Estimated by a model fitted to DFT

crystal, symmetry, case, functional, result
θ-Al2O3, -, K_Al–V_Al complex carrying total charge -5, ML-estimated r2SCAN, long-range migration barrier 2.82 eV
HfO2, Pca21, Se_O substitution next to silicon on the hafnium site, ML-HSE06, pair binding energy at total charge +6 3.14 eV
beta-SiC, -, Co at an interstitial site directly beside a single Ni interstitial, ML-HSE06, binding energy of the complex formed via Co_i(+1) + Ni_i(0) → Co_i–Ni_i(+1) 0.35 eV